Machine-learning estimates for real and hypothetical materials (not calculations).

## (102)-oriented orthorhombic BeSnAsP surface in I212121, #24, from the bulk band edges
ML-r²SCAN+rVV10 results
ionisation energy: 5.2 eV

## two-layer TiSe2
ML-r²SCAN+rVV10 results
remark: this method failed a lab check
ideal work of separation: 0.33 J/m2